Surrogate-model predictions

HfO2 (Pca21), interstitial Hf and one Fe atom in an interstitial position side by side by surrogate HSE06 (remark: shallow levels aren't counted) → ε(+5/+4) measured down from the conduction band edge 3.41 eV